Neural-network predictions for materials that may not exist (not simulated directly).

According to ML-r2SCAN+rVV10, AgH4P2Se8Tl (I-4, No. 82) has a vibrational free energy (50 K) of 74.1 meV/atom.